Estimated by a model fitted to DFT

formula & symmetry & case & theory & remark & result \\
\hline
alpha-aluminum oxide & - & defect pair of a Cd atom occupying an Al lattice site and a La atom occupying an Al lattice site (CdAl–LaAl) & estimated HSE & shallow levels aren't counted & ε(+2/+1) − E$_{v}$ 0.33 eV \\
diamond (carbon) & - & defect pair of substitutional As and the K interstitial (As$_{\mathrm{C}}$–K$_{\mathrm{i}}$) & ML-predicted HSE & shallow levels aren't counted & ε(0/−1) − E$_{v}$ 5.08 eV \\
4H-SiC & P63mc & O on Si's site next to Sc on C's site & ML-HSE & shallow levels aren't counted & ε(+1/0) − E$_{v}$ 1.29 eV \\
HfZrO4 & Pc & Cd on Zr's site next to Fe on Zr's site, an ordered alloy & surrogate HSE & shallow levels aren't counted & ε(+1/0) − E$_{v}$ 0.72 eV \\
monoclinic HfO2 & P21/c & interstitial Fe next to interstitial N & surrogate HSE & shallow levels aren't counted & ε(+6/+5) − E$_{v}$ 0.37 eV \\
wurtzite gallium(III) nitride & P6$_{3}$mc & defect pair of an In atom occupying a Ga lattice site and the Cl interstitial (In$_{\mathrm{Ga}}$–Cl$_{\mathrm{i}}$) & ML-predicted HSE & shallow levels aren't counted & ε(0/−1) − E$_{v}$ 2.47 eV \\
wurtzite beryllia & - & defect pair of a K atom occupying a Be lattice site and a W atom occupying a Be lattice site (KBe–WBe) & surrogate HSE & shallow levels aren't counted & ε(+2/+1) − E$_{v}$ 2.55 eV \\
wurtzite AlN & P63mc & P on Al's site next to Sc on Al's site & surrogate HSE & shallow levels aren't counted & ε(0/−2) − E$_{v}$ 4.88 eV \\
beta-silicon nitride & P6$_{3}$/m & defect pair of a Nb atom occupying a Si lattice site and a N vacancy (NbSi–VN) & ML-estimated HSE & shallow levels aren't counted & ε(0/−1) − E$_{v}$ 3.39 eV \\
rutile stannic oxide & P4$_{2}$/mnm & defect pair of a S atom occupying an O lattice site and a Ti atom occupying a Sn lattice site (SO–TiSn) & ML-estimated HSE & shallow levels aren't counted & ε(+2/0) − E$_{v}$ 1.52 eV \\
zinc-blende GaAs & F-43m & Ba on Ga's site next to Si on Ga's site & ML-predicted HSE & shallow levels aren't counted & ε(+1/0) − E$_{v}$ 0.16 eV \\
α-quartz SiO2 & P3221 & Na on Si's site next to Zr on Si's site & estimated HSE & shallow levels aren't counted & ε(−2/−3) − E$_{v}$ 4.25 eV \\
fluorite cerium dioxide & - & defect pair of a Mo atom occupying a Ce lattice site and a Zn atom occupying a Ce lattice site (MoCe–ZnCe) & ML-estimated HSE & shallow levels aren't counted & ε(−2/−3) − E$_{v}$ 3.49 eV \\
3C-gallium(III) phosphide & - & defect pair of a Cd atom occupying a Ga lattice site and the Be interstitial (Cd$_{\mathrm{Ga}}$–Be$_{\mathrm{i}}$) & surrogate HSE & shallow levels aren't counted & ε(+1/−1) − E$_{v}$ 1.72 eV \\
zircon (ZrSiO$_{4}$) & - & defect pair of a Sc atom occupying a Zr lattice site and the K interstitial (Sc$_{\mathrm{Zr}}$–K$_{\mathrm{i}}$) & ML-estimated HSE & shallow levels aren't counted & ε(0/−2) − E$_{v}$ 6.2 eV \\
monoclinic zirconium dioxide & P2$_{1}$/c & defect pair of a F atom occupying an O lattice site and the O self-interstitial (F$_{\mathrm{O}}$–O$_{\mathrm{i}}$) & surrogate HSE & shallow levels aren't counted & ε(+2/+1) − E$_{v}$ 0.73 eV \\